Properties predicted by machine learning for known or invented materials (not calculations):

Task: estimate the ML-r2SCAN with HSE06's shift result for a-Zn–Nb–Ti–O (26.1 at.% Zn, 7.7 at.% Nb, 6.9 at.% Ti and 59.3 at.% O) (remark: a learned potential made the glass; this method failed a lab check).
Answer: predicted Tauc gap 3.94 eV

Task: estimate the ML-r2SCAN with HSE06's shift result for a-Sn–Zn–Ge–O (27.7 at.% Sn, 3.8 at.% Zn, 3.1 at.% Ge and 65.4 at.% O) (remark: a learned potential made the glass; this method failed a lab check).
Answer: predicted Tauc gap 2.24 eV

Q: What does ML-r2SCAN with HSE06's shift give for a-Nb–Hf–Mg–O (18.2 at.% Nb, 7.8 at.% Hf, 6.5 at.% Mg and 67.5 at.% O) (remark: a learned potential made the glass; this method failed a lab check)?
A: The predicted Tauc gap is 4.33 eV.

Q: What does ML-r2SCAN with HSE06's shift give for a-Al–Y–Hf–Sc–O–N (15.6 at.% Al, 12.1 at.% Y, 12.1 at.% Hf, 3.5 at.% Sc, 28.4 at.% O and 28.4 at.% N) (remark: a learned potential made the glass; this method failed a lab check)?
A: The predicted Tauc gap is 3.60 eV.

Task: estimate the ML-r2SCAN with HSE06's shift result for a-GeSbS (atomic ratio Ge:Sb:S = 34:11:55) (remark: a learned potential made the glass; this method failed a lab check).
Answer: predicted Tauc gap 1.34 eV

Q: What does ML-r2SCAN with HSE06's shift give for a-Ti–Pb–Al–O (20.1 at.% Ti, 16.9 at.% Pb, 2.4 at.% Al and 60.6 at.% O) (remark: a learned potential made the glass; this method failed a lab check)?
A: The predicted Tauc gap is 3.57 eV.

Q: What does ML-r2SCAN with HSE06's shift give for a-B–Bi–Ta–O (23.3 at.% B, 12.4 at.% Bi, 3.1 at.% Ta and 61.2 at.% O) (remark: a learned potential made the glass; this method failed a lab check)?
A: The predicted Tauc gap is 4.34 eV.

Q: What does ML-r2SCAN with HSE06's shift give for a-Sn–Si–Zr–O (14 at.% Sn, 10.7 at.% Si, 8.7 at.% Zr and 66.7 at.% O) (remark: a learned potential made the glass; this method failed a lab check)?
A: The predicted Tauc gap is 4.02 eV.